Surrogate-model predictions

{"compound": "monoclinic HfO2", "space_group": "P21/c", "system": "Cu_i defect immediately neighbouring interstitial Co", "method": "ML-estimated HSE06", "binding energy of the -1 complex [eV]": 0.61}
{"compound": "InGaZnO4", "space_group": "P2/m", "system": "interstitial Be atom adjacent to one Ba atom in place of a host In atom, an ordered alloy", "method": "ML-HSE06", "binding energy (positive if they attract) (Fermi level at the valence band's top) [eV]": -0.02}
{"compound": "InP", "system": "Al-for-In substitution neighboring an interstitial vanadium atom", "method": "ML-predicted HSE06", "binding energy (positive if they attract) (Al_In(0) + vanadium_i(+3) → Al_In–vanadium_i(+3)) [eV]": 0.12}
{"compound": "zinc-blende ZnSe", "space_group": "F-43m", "system": "Hf on Zn's site next to Ta on Zn's site", "method": "ML-HSE06", "defect-pair binding energy for Hf_Zn(+2) + Ta_Zn(+1) → Hf_Zn–Ta_Zn(+3) [eV]": -0.53}
{"compound": "cubic Y2O3", "space_group": "Ia-3", "system": "substitutional Cl on the O site in the first coordination shell of interstitial Fe", "method": "ML-HSE06", "pair binding energy (Cl_O(+1) + Fe_i(+2) → Cl_O–Fe_i(+3)) [eV]": -0.41}
{"compound": "anatase TiO2", "system": "Ga occupying one O site next to substitutional Sc on the Ti site", "method": "estimated HSE06", "complex binding energy, Ga_O(-1) + Sc_Ti(-1) → Ga_O–Sc_Ti(-2) [eV]": -0.07}
{"compound": "bixbyite In2O3", "system": "Sb substituting for In and Ge substituting for In on neighbouring sites", "method": "ML-predicted HSE06", "pair binding energy (Ge_In(+1) + Sb_In(+2) → Ge_In–Sb_In(+3)) [eV]": -0.58}
{"compound": "zinc-blende GaAs", "system": "nearest-neighbor pair of a beryllium interstitial and zinc substituting for gallium", "method": "ML-HSE06", "binding energy, neutral complex from neutral partners [eV]": 1.67}
{"compound": "wurtzite AlN", "system": "Ga_N-Ti_Al complex", "method": "ML-predicted HSE06", "binding energy with the Fermi level at the conduction band's bottom [eV]": 0.38}
{"compound": "monoclinic ZrO2", "space_group": "P21/c", "system": "Ge_Zr-N_i complex", "method": "ML-estimated HSE06", "pair binding energy for a Fermi level at mid-gap [eV]": 0.85}
{"compound": "zinc-blende GaSb", "space_group": "F-43m", "system": "nearest-neighbor pair of Re substituting for Ga and Ga on the Sb site", "method": "ML-predicted HSE06", "pair binding energy for a Fermi level at mid-gap [eV]": 1.08}
{"compound": "cubic BN", "system": "complex of Ag on the B sublattice and one S atom in place of a host N atom at nearest-neighbour separation", "method": "ML-HSE06", "binding energy (positive if they attract) (Ag_B(-2) + S_N(+1) → Ag_B–S_N(-1)) [eV]": 1.89}
{"compound": "α-quartz SiO2", "system": "first-neighbour pair formed by K at an interstitial site and the Si vacancy", "method": "ML-predicted HSE06", "association energy for v_Si(0) + K_i(+1) → v_Si–K_i(+1) [eV]": 1.13}
{"compound": "2H-MoS2", "system": "Zn_Mo-S_i complex", "method": "estimated HSE06", "binding energy associated with Zn_Mo(0) + S_i(+1) → Zn_Mo–S_i(+1) [eV]": 2.12}
{"compound": "zircon-type HfSiO4", "system": "Al on Si's site next to Sr on Si's site", "method": "estimated HSE06", "neutral binding energy [eV]": 1.04}
{"compound": "4H-SiC", "space_group": "P63mc", "system": "complex of Ge replacing a Si atom and H at a Si site", "method": "ML-estimated HSE06", "binding energy (positive if they attract) (Fermi level at the valence band's top) [eV]": 0.19}
{"compound": "rhombohedral perovskite LaAlO3", "system": "complex formed by an Y-on-La substitution and interstitial vanadium", "method": "ML-estimated HSE06", "binding energy (positive if they attract) (Fermi level at mid-gap) [eV]": 0.27}
{"compound": "diamond cubic Si", "system": "nearest-neighbour configuration of F at a site normally held by Si and substitutional B on the Si site", "method": "ML-predicted HSE06", "reaction energy gain for B_Si(-1) + F_Si(+1) → B_Si–F_Si(0) [eV]": 0.91}
{"compound": "tetragonal SrTiO3", "space_group": "I4/mcm", "system": "complex of one Sb atom in place of a host Ti atom and substitutional B on the Ti site at nearest-neighbour separation", "method": "ML-estimated HSE06", "E_B (neutral) [eV]": 2.86}
{"compound": "α-Al2O3", "space_group": "R-3c", "system": "Be interstitial next to an extra, interstitial O atom", "method": "ML-predicted HSE06", "binding energy (attraction positive) for Be_i(0) + O_i(-2) → Be_i–O_i(-2) [eV]": 0.64}
{"compound": "wurtzite ZnO", "system": "complex of a molybdenum atom occupying a zinc site and tantalum replacing a zinc atom", "method": "ML-estimated HSE06", "binding energy for all-neutral constituents [eV]": -0.17}
{"compound": "rutile SnO2", "system": "Ca_Sn-Si_Sn complex", "method": "surrogate HSE06", "energy lowering upon pairing, Ca_Sn(+1) + Si_Sn(+1) → Ca_Sn–Si_Sn(+2) [eV]": 0.96}
{"compound": "Hf0.5Zr0.5O2 in hafnia's polar orthorhombic form, with Hf and Zr in alternate (001) planes", "system": "Ag on Zr's site next to Ba on Hf's site", "method": "surrogate HSE06", "binding energy (positive if they attract) (Ag_Zr(0) + Ba_Hf(+1) → Ag_Zr–Ba_Hf(+1)) [eV]": 1.13}
{"compound": "zinc-blende ZnTe", "system": "Co interstitial with Cl at a site normally held by Te as its nearest neighbour", "method": "surrogate HSE06", "binding energy of the neutral pair [eV]": 1.53}
{"compound": "diamond-cubic Ge", "system": "substitutional Te on the Ge site in the first coordination shell of a single H interstitial", "method": "estimated HSE06", "binding energy of the complex formed via Te_Ge(+2) + H_i(-1) → Te_Ge–H_i(+1) [eV]": 1.3}
{"compound": "diamond", "system": "interstitial C beside Cl replacing a C atom", "method": "ML-HSE06", "binding energy at E_F = mid-gap [eV]": 5.91}
{"compound": "CuAu-I ordered InGaAs2", "system": "substitutional niobium on the indium sublattice beside boron at an indium site, an ordered alloy", "method": "surrogate HSE06", "binding energy (positive if they attract) (Fermi level at the valence band's top) [eV]": -0.04}
{"compound": "zinc-blende CdTe", "system": "Ca substituting for Cd next to a W_Cd substitution", "method": "surrogate HSE06", "neutral complex dissociation energy [eV]": 0.09}
{"compound": "hexagonal GaN", "system": "Na_Ga-Sn_Ga pair", "method": "ML-predicted HSE06", "binding energy (positive if they attract) (Na_Ga(-2) + Sn_Ga(+1) → Na_Ga–Sn_Ga(-1)) [eV]": 0.91}
{"compound": "rutile GeO2", "system": "Li at a site normally held by Ge and the As_Ge substitutional defect on neighbouring sites", "method": "ML-estimated HSE06", "binding energy of the complex formed via As_Ge(+1) + Li_Ge(-1) → As_Ge–Li_Ge(0) [eV]": 0.89}
{"compound": "zinc-blende SiGe", "system": "first-neighbour pair formed by the Na_i defect and substitutional O on the Si site, an ordered alloy", "method": "ML-estimated HSE06", "binding energy (positive if they attract) (O_Si(-2) + Na_i(+1) → O_Si–Na_i(-1)) [eV]": 1.5}